Properties predicted by machine learning for possibly hypothetical materials (not first-principles results)

When the Al2O3/crystalline Os3Ru interface, with 7 O/nm² at the interface is calculated with ML-r2SCAN meta-GGA (remark: a learned potential made the glass), the unrelaxed work of separation is 1.23 J/m².

We ran ML-r2SCAN+rVV10 on Fe3Rh3O4 (Aem2) and found that its shear modulus is 60 GPa.

We ran ML-r2SCAN+rVV10 on C15H8BrNS2 (P-1) and found that its predicted band gap is 1.93 eV.

We ran ML-r2SCAN meta-GGA on Ni3Rh4 (R-3c) and found that its formation energy is 0.05 eV/atom.

We ran ML-r2SCAN with HSE06's shift on melt-quenched amorphous Si0.81Te0.19Ox (remark: a learned potential made the glass; this method failed a lab check) and found that its predicted Tauc gap is 4.48 eV.

When P on S's site in Cu2CdSiSe2S2 (C2) is calculated with ML-HSE06 hybrid DFT (remark: further charges may be stable), the transition level above valence band (0/-1) is 0.63 eV.

We ran ML-r2SCAN+rVV10 with HSE06 band edges on the ML WSi2N4/As(0001) interface (remark: this method failed a lab check) and found that its electron barrier is 1.50 eV.

When the HfO2/Ga3Pt interface, with 2 O/nm² at the interface is calculated with ML-r2SCAN meta-GGA (remark: a learned potential made the glass; this method failed a lab check), the effective work function is 4.22 eV.

We ran ML-r2SCAN+rVV10 with HSE06 band edges on the ML GaSe/NiAl(110) interface (remark: this method failed a lab check) and found that its electron barrier is 1.03 eV.

When melt-quenched amorphous Te0.62S0.26Ga0.07Ge0.05 is calculated with ML-r2SCAN+D3 (remark: a learned potential made the glass), the predicted gap without tail states is 0.99 eV.

We ran ML-r2SCAN+rVV10 on orthorhombic RuB2(100)/monoclinic Te2O5(001) (remark: this method failed a lab check) and found that its work of separation is 1.93 J/m².

We ran ML-r2SCAN+rVV10, averaged at 300 K on C16H20O3S (Cc) and found that its mean hole mass is 13.6 mₑ.

We ran ML-r2SCAN meta-GGA on amorphous SiO2/HfO2 with a dipole layer of Tm oxide (remark: a learned potential made the glass; this method failed a lab check; the HfO2 is largely crystalline) and found that its threshold shift is -0.244 V.

When orthorhombic Li2PdO2(001)/pyroxene-type BiGaO3(001) is calculated with ML-r2SCAN+rVV10 with HSE06 band edges, the valence offset (film less substrate) is 0.75 eV.

When antimony on the selenium site in ZnIn2Se2S2 (P1) is calculated with ML-r2SCAN+rVV10 with HSE06 band edges (remark: further charges may be stable), the transition level above valence band (0/-1) is 1.38 eV.

We ran ML-r2SCAN meta-GGA on a (1-11)-oriented surface of TlTmHfSe4 (P-1) (remark: 4f levels left out) and found that its ionization energy is 5.54 eV.

When Si3H14FGe2InN2O7 (P-1) is calculated with ML-r2SCAN+rVV10, the mean electron effective mass is 1.39 m_e.

When melt-quenched amorphous Al0.43La0.25Sc0.22Si0.1O1.55 is calculated with an ML model of a learned potential, the density is 4.11 g/cm³.

When Sn(100) on LiYF4(101) (scheelite structure) is calculated with ML-r2SCAN+rVV10 with HSE06 band edges, the electron barrier is 4.06 eV.

We ran ML-RPBE on a (10-10)-oriented surface of KPb4LaSe6 (P-62m) and found that its adsorption energy of Cl by RPBE is -0.17 eV.

When Pd8AuRh5 (C2/m) is calculated with ML-r2SCAN meta-GGA, the predicted band gap is 0.00 eV.

We ran ML-r2SCAN meta-GGA on V4CrRu (Cmmm) and found that its bulk modulus is 225 GPa.

When sulfur on the chlorine site in RbMg2(GaO3)Cl2 (R32) (growth conditions giving the lowest defect formation energy) is calculated with ML-r2SCAN with HSE06 band edges (remark: further charges may be stable), the formation energy with Fermi level in mid gap is 1.80 eV.

We ran ML-r2SCAN+U on CuCoRuO6 (P-1) and found that its plasma frequency is 0.84 eV.

When YTh3CN3 (Pm-3m) is calculated with ML-HSEsol, the predicted band gap is 0.00 eV.

We ran ML-r2SCAN+rVV10 on a learned potential's paths on Ga(i) diffusion in Ga4Sb3As (P4_2/mcm) (ion charge: 3, path: the easiest) and found that its migration barrier is 0.58 eV.

We ran ML-HSE06 + SOC on the interface of Zn0.625Mg0.375S0.9375Te0.0625 with MgS0.25Se0.75, strained to GaAs (001) (remark: this method failed a lab check) and found that its electron barrier from the first layer into the second is 0.19 eV.

We ran ML-r2SCAN+rVV10 on melt-quenched amorphous Si0.67B0.29Zr0.04O1.86 (remark: a learned potential made the glass) and found that its density is 2.21 g/cm³.

We ran ML-r2SCAN+rVV10 on LaAgP2Se6 in bilayer form (remark: this method failed a lab check) and found that its work of separation is 0.261 J/m².

We ran ML-r2SCAN+rVV10 on amorphous In51Sn41Al8 oxide (remark: a learned potential made the glass) and found that its density is 6.54 g/cm³.

When W2Si3O12 (Cccm) is calculated with ML-r2SCAN meta-GGA, the hole mass is 3.7 m_e.

When K4Fe2Se4S (P1) (at 300 kelvin) is calculated with ML-r2SCAN+rVV10, the isotopically pure lattice thermal conductivity is 0.56 W/(m K).